Properties predicted by machine learning for known or invented materials (not calculations):

[an ML model of an optimally tuned hybrid with spin-orbit coupling] SrMg6Ti3Au2O14 [P-1]: predicted band gap = 3.48 eV
[ML-r²SCAN] monoclinic BiGa5P4 [P21]: electronic permittivity by r2SCAN = 11.7
[ML-r²SCAN] Pd3Te2Se6 [R-3]: formation energy = -0.21 eV per atom
[ML-r²SCAN] Hf12.6Nb11.3Zr7.5O68.6 glass (remark: a learned potential made the glass): static dielectric constant = 21.3
[ML-r²SCAN] orthorhombic ZrGaCuSe3 [Cmcm]: mean electron effective mass = 0.58 electron masses
[ML-r²SCAN] ZnFe3Co24Os3Pt [Pm], (100) surface: work function = 4.67 eV
[ML-r²SCAN] Si24Sc7.3Al6.9O47N14.8 glass (remark: a learned potential made the glass): formation energy = -2.58 eV/atom
[ML-r²SCAN] tetragonal In4MnCeSi2 [P4/mmm]: resistivity at 300 K = 54 μΩ cm
[ML-r²SCAN] calcium-magnesium-palladium-strontium glass (64 at.% Ca, 25 at.% Mg, 6 at.% Pd and 5 at.% Sr) (remark: a learned potential made the glass): formation energy = -0.04 eV/atom
[ML-HSE] Mg22.6Si19.2O52.4N5.8 glass (remark: a learned potential made the glass): predicted gap with tail states = 4.56 eV
[ML-r²SCAN] Hf5Si3 on Si(111), with segregated O: interface energy = -0.37 J/m²
[ML-r2SCAN, quasi-harmonic to first order] beta-aluminum fluoride: mean linear thermal expansion at 300 K by r2SCAN = 11.7 10⁻⁶/K
[ML-r²SCAN] cubic Nb2Sc6C7 [Fm-3m], (111) slab: surface energy = 1.71 J/m²
[ML-HSE06 with spin–orbit coupling] AlAsSb (Sb content 68.75%)–Al0.625Ga0.375As0.4375Sb0.5625 heterointerface on a (001) In0.375Al0.625As substrate (remark: this method failed a lab check): electron barrier from the first layer into the second = 0.19 eV
[ML-r2SCAN+rVV10] monoclinic SrBr2S [P21]: shear modulus = 10.9 GPa
[ML-r2SCAN, quasi-harmonic to first order] hexagonal BiMn3 [P63/mmc]: mean linear thermal expansion at 300 K by r2SCAN = 19.7 10⁻⁶/K